Crystal, Space group, Functional, Result
ordered Sc₀.₂₅Al₀.₇₅N, No. 31, ML-DFT-r2SCAN, optical permittivity ε_opt 4.86
TeSeO, No. 9, ML-DFT-HSE06, optical permittivity ε_opt 8.4
Mo2TeS3, P3m1, ML-DFT-r2SCAN, electronic part of the relative permittivity at the r²SCAN level 13.6
Rb₂SrBr₄, No. 55, ML-DFT-r2SCAN, electronic part of the relative permittivity at the r²SCAN level 2.60
RbPdCl₃, No. 216, ML-DFT-HSE06, optical permittivity ε_opt 3.01
SrBi₂O₄, No. 227, ML-DFT-r2SCAN, electronic part of the relative permittivity at the r²SCAN level 4.61
CsMgBi, No. 198, ML-r²SCAN+U and HSE06, optical permittivity ε_opt 8.3
NaBaAs, No. 189, ML-r²SCAN and r²SCAN+rVV10, optical permittivity ε_opt 7.91
Sc6Ge10O29, P-1, ML-DFT-r2SCAN, optical permittivity ε_opt 4.00
MoSe₃O₉, No. 62, ML-DFT-HSE06, optical permittivity ε_opt 3.80
BiInO₃, No. 185, ML-DFT-HSE06, optical permittivity ε_opt 4.95
Ca₅Bi₂As₄O₁₀, No. 9, ML-DFT-r2SCAN, optical permittivity ε_opt 5.47
C₈H₆O₃W, No. 14, ML-DFT-r2SCAN, electronic part of the relative permittivity at the r²SCAN level 3.32
TlGdMnSe₃, No. 63, ML-r²SCAN+rVV10 and HSE06, optical permittivity ε_opt 6.72
Hg₂GeSiP₄, No. 82, ML-DFT-r2SCAN, optical permittivity ε_opt 13.1
scheelite-type HoCrO₄, -, ML-r²SCAN+U and HSE06, optical permittivity ε_opt 4.61
La₂TiMnCdO₈, No. 2, ML-r²SCAN+U and HSE06, optical permittivity ε_opt 5.44
Sr3CaSe4, Cmmm, ML-r²SCAN and r²SCAN+rVV10, optical permittivity ε_opt 4.81
La₂Mn₂O₃Se₂, No. 139, ML-DFT-HSE06, optical permittivity ε_opt 5.82
Ca(RuO₃)(TeO₃), No. 4, ML-DFT-r2SCAN, electronic part of the relative permittivity at the r²SCAN level 6.27
Sr3Lu2O6, R-3c, ML-DFT-HSE06, optical permittivity ε_opt 3.56
K₂SbO₂(PO₄), No. 62, ML-DFT-r2SCAN, electronic part of the relative permittivity at the r²SCAN level 2.56
In₂GeF₆, No. 164, ML-r²SCANh, optical permittivity ε_opt 3.01
Cu₂(PO₃)₂(PO₄), No. 36, "ML-HSE06, on the structure from r²SCAN+rVV10", ε∞ (HSE06) 4.62
K₂Sm₂IrO₇, No. 167, ML-r²SCAN and HSE06, optical permittivity ε_opt 4.44
Na3WN3, P-421m, ML-DFT-r2SCAN, electronic part of the relative permittivity at the r²SCAN level 4.33
Mg2O(SO4), C2/m, ML-DFT-r2SCAN, optical permittivity ε_opt 2.37
BaO, No. 62, ML-DFT-HSE06, optical permittivity ε_opt 3.86
Ca₂SnO₄, No. 139, ML-DFT-HSE06, optical permittivity ε_opt 3.50
Gd3Mn2Ga3MoO18, I4122, ML-DFT-HSE06, optical permittivity ε_opt 4.90
Ca4ZnSe5, I212121, ML-DFT-r2SCAN, electronic part of the relative permittivity at the r²SCAN level 4.96
LiMoSbO₆, No. 33, ML-DFT-r2SCAN, electronic part of the relative permittivity at the r²SCAN level 4.68